| Crystal | Space group | System | Functional | Remark | Result |
|---|---|---|---|---|---|
| Ba₂CaBeO₄ | P2₁/c, no. 14 | - | ML-DFT-r2SCAN | without LO-TO splitting | highest phonon wavenumber at q = 0 (without LO–TO splitting) 801 cm^-1 |
| Nb₁₂Pd₂PtRh(312) | Pm-3, no. 200 | - | ML-DFT-r2SCAN | - | surface energy 2.59 J m⁻² |
| molybdenum trioxide (100) [Pnma] covered by bismuth indate (100) [Pna2₁] | - | - | ML-r2SCAN+rVV10 with HSE06 band edges | - | valence band discontinuity ΔEv (positive if higher in BiInO₃) 2.04 eV |
| Ba₂RhAgF₈ | I4/mmm, no. 139 | - | ML-r2SCAN+rVV10 | - | static k value 8.3 |
| K3Al2As3 | P21/m | interstitial As | ML-DFT-HSE06 | further charges may be stable | charge-state transition level (+/0) referenced to the VBM 0.47 eV |
| Mg₃Hf₂O₆ | C2/m, no. 12 | - | ML-r2SCAN+U | - | enthalpy of formation -3.10 eV per atom |
| Ca in Ru at 700 K | - | - | ML-DFT-r2SCAN | - | GB segregation free energy -1.14 eV |
| vanadium (100)/monolayer antimonene | - | - | ML-r2SCAN+rVV10 with HSE06 band edges | this method failed a lab check | Schottky barrier to the conduction band 1.19 eV |